Machine-learning estimates, not calculations

Ti(0001)/PdSi(011) interface; ML-predicted r²SCAN+rVV10 (remark: this method has passed no lab check, and failed one on pairs that react); ideal work of separation: 3.96 J/m²
P-3m1 Ti2O(0001) on Pnma Mg2SiO4(100); ML-predicted r²SCAN+rVV10 (remark: this method failed a lab check: work of separation); ideal work of separation: 1.48 J/m²
tetragonal SrMoO4(001) with a tetragonal ZnSnP2(100) overlayer; ML-predicted r²SCAN+rVV10; ideal work of separation: 0.45 J/m²
Fm-3m KF(100) on Cmcm La3TaO7(100); ML-predicted r²SCAN+rVV10; ideal work of separation: 0.58 J/m²
Fm-3m Al(110) on Fm-3m CaO(100); ML-predicted r²SCAN+rVV10 (remark: this method failed a lab check: work of separation); ideal work of separation: 0.86 J/m²
rhombohedral CsICl2(01-12) with a monoclinic HfSe3(001) overlayer; ML-predicted r²SCAN+rVV10; ideal work of separation: 0.18 J/m²
tetragonal TaO2(110) with a bcc Mo(100) overlayer; ML-predicted r²SCAN+rVV10; ideal work of separation: 2.57 J/m²
rock-salt ThSe(100) with a cubic NdB6(111) overlayer; ML-predicted r²SCAN+rVV10; ideal work of separation: 1.45 J/m²
c-BN(110) with a monoclinic Cu2SiSe3(010) overlayer; ML-predicted r²SCAN+rVV10; ideal work of separation: 0.3 J/m²
cubic InP(100) with a B2 HoMg(100) overlayer; ML-predicted r²SCAN+rVV10 (remark: this method failed a lab check: work of separation); ideal work of separation: 3.18 J/m²
rock-salt LiI(100) with an orthorhombic Y3Ge5(010) overlayer; ML-predicted r²SCAN+rVV10 (remark: this method failed a lab check: work of separation); ideal work of separation: 0.46 J/m²
tetragonal LaCuOSe(102) with an orthorhombic LaRh(010) overlayer; ML-predicted r²SCAN+rVV10 (remark: this method failed a lab check: work of separation); ideal work of separation: 1.33 J/m²